Learned estimates of DFT results for materials that may not exist

## rhombohedral Ag2 Br6 Th1 (R-3)
ML-r2SCAN+rVV10 results
m_h*: 2.91 m₀

## Ca3BN3(110)/AgLaOS(001)
ML-r2SCAN+rVV10 with HSE06 band edges results
valence band offset E_v(Ca3BN3) − E_v(AgLaOS): 1.09 eV

## monoclinic As6 Nb3 Se2 Ta1 (C2/m)
ML-r2SCAN+rVV10 results
bulk modulus B: 120 GPa

## Mg0.4Si0.39Ta0.21O1.705 glass
ML-DFT-r2SCAN results
remark: a learned potential made the glass
ΔE_f: -2.94 eV/atom

## Si0.86Al0.1Y0.04O1.93 glass
ML-r2SCAN+rVV10 results
remark: a learned potential made the glass
gravimetric density: 2.37 g cm⁻³

## RuPtGaAl (Pmmm), (100) surface
ML-DFT-r2SCAN results
electron work function: 4.76 eV

## Ta(110)/MoC(10−11) interface
ML-r2SCAN+rVV10 results
remark: this method failed a lab check
separation work: 4.72 J/m²

## hexagonal Co1 Te4 W1(10-12) surface (P63/mmc)
ML-RPBE results
RPBE E_ad(OH): 0.34 eV

## TeAlOxNy glass (Te:Al = 92:8, O:N = 79:21)
ML-DFT-HSE06 results
remark: a learned potential made the glass
predicted gap with tail states: 2.83 eV

## Hg0.5Zn0.5S/In0.1875Al0.1875Ga0.625As on Ge(110)
ML-HSE06 + spin-orbit coupling results
remark: this method failed a lab check
conduction band offset E_c(In0.1875Al0.1875Ga0.625As) − E_c(Hg0.5Zn0.5S): 0.79 eV

## triclinic Ce2 K1 Na6 O10 V1 (P-1)
ML-DFT-HSE06 results
predicted energy band gap: 3.81 eV

## triclinic Cu3 Mo1 O14 V2 Zn3 (P-1)
ML-r2SCAN+U, with HSE06's ε∞ results
ε_s: 10.2

## La2IrF8 (C2/m)
ML-r2SCAN+rVV10 results
predicted energy band gap: 1.43 eV

## amorphous ZrO2 covered by crystalline Zr3WN4, with 7 O/nm² at the interface
ML-DFT-r2SCAN results
remark: a learned potential made the glass; this method failed a lab check
eWF: 4.28 eV

## tetragonal Ge2 Ir2 Sn1 (P4/nmm), Ge–Ir antisite pair, charge: 0
ML-DFT-r2SCAN results
formation energy of a close antisite pair: 1.91 eV

## CaS(100)/AlGaN2(100) [wurtzite (11-20)], fit 2
ML-r2SCAN+rVV10 with HSE06 band edges results
valence band offset E_v(CaS) − E_v(AlGaN2): 0.20 eV

## Ge in Cu at 550 K
ML-DFT-r2SCAN results
GB segregation free energy: -0.39 eV

## rhombohedral Al1 S6 Sc1 Y2 (R3)
ML-DFT-r2SCAN results
E_f: -2.01 eV/atom

## interface between NbB and O-terminated diamond(111)
ML-r2SCAN with HSE06 band edges results
remark: this method failed a lab check
electron injection barrier: 3.35 eV

## Sn3TiO6 (Cmmm)
ML-DFT-r2SCAN results
E_f: -1.99 eV/atom

## TlHg2GaSe4 (I-4), (101) surface
ML-DFT-r2SCAN results
surface formation energy: 0.17 J/m²

## tetragonal Au8 Ba1 Pd4 (I4/mmm)
ML-DFT-r2SCAN results
shear modulus: 30.6 GPa

## crystalline NbMoN2 on amorphous ZrO2
ML-DFT-r2SCAN results
remark: a learned potential made the glass
unrelaxed work of separation: 2.34 J/m²

## HfB2 (P6/mmm), neutral B vacancy, B-rich
ML-DFT-r2SCAN results
E_f: 3.09 eV